Ga5Al7 [R-3]; ML-r2SCAN; Drude plasma frequency: 9.27 eV
Al4V2Co5Ir3 [P2_12_12_1]; ML-LDA; predicted electronic band gap: 0.00 eV
FeOI (2L); ML-r²SCAN+rVV10 (remark: this method failed a lab check); separation work: 0.258 J/m^2
Mg3Zn4 [R3m]; ML-r²SCAN+rVV10; G: 33.5 GPa